Estimates, from a fitted model

Columns: ML-estimated formation energy [eV/atom]; ML-estimated melting point [K]
Sb3 W7 = 0.15, 1975
Al1 C1 Ca1 F1 O4 = -2.96, 1397
Pd3 W1 = -0.07, 1819
Cr4 Mo2 O14 Tc1 = -2.09, 1739
F1 Te1 Tm1 = -2.79, 1700
NdGa6 = -0.37, 946
CdS0.94Se0.06 = -0.78, 1604
Ge5S2 = -0.19, 788